# Machine-learning estimates

Task: estimate the ML-r2SCAN meta-GGA result for La2NiAuGe2 (space group P-6m2, #187).
Answer: formation energy -0.86 eV/atom